| compound | space group | system | functional | work function Φ [eV] |
|---|---|---|---|---|
| La4HfP2 (0 0 1) | #122 | - | ML-r²SCAN+rVV10 | 2.80 |
| Hg3Te2S (0 1 0) | #44 | - | ML-r²SCAN+rVV10 | 5.12 |
| Pd3ZnAl2 | P4/mmm | (113) surface | ML-DFT (r2SCAN) | 4.58 |
| TbAuBi2 (1 1 2) | #129 | - | ML-DFT (r2SCAN) | 4.14 |
| Sc2Nb3Ge4 (0 0 1) | #62 | - | ML-DFT (r2SCAN) | 4.01 |
| CaPt2 (3 3 1) | #227 | - | ML-r²SCAN+rVV10 | 3.51 |
| Ca2Zn2Sn3 | Cmcm | (132) surface | ML-DFT (r2SCAN) | 3.92 |
| Rb8Tl11 | P-1 | (1-10) surface | ML-DFT (r2SCAN) | 2.22 |
| Ti2Nb6Pt (1 0 -1) | #12 | - | ML-DFT-PBEsol | 3.91 |
| Lu8Th12Zn2Ge3 (1 1 0) | #68 | - | ML-DFT (r2SCAN) | 3.19 |
| La2Pt3Ge4 | Cmce | (001) surface | ML-DFT (r2SCAN) | 3.82 |
| Ba4AgZn (1 0 1) | #123 | - | ML-DFT (r2SCAN) | 2.40 |
| CePdSn (1 0 0) | #62 | - | ML-DFT (r2SCAN) | 2.43 |
| La2Y4Al9Sn3 (0 0 1) | #99 | - | ML-DFT (r2SCAN) | 2.73 |
| ZrTi2SnC | P4/mmm | (001) surface | ML-DFT (r2SCAN) | 3.68 |
| RbCuMo12Se16 (01-12) | #148 | - | ML-DFT (r2SCAN) | 5.19 |